# Neural-network predictions for materials that may not exist

| Compound | Space group | Method | Electronic density of states N(E_F) with SO coupling [per eV per atom] |
|---|---|---|---|
| Ba₆Ta₅O₁₈ | R3̄m, no. 166 | ML-r²SCAN | 0.111 |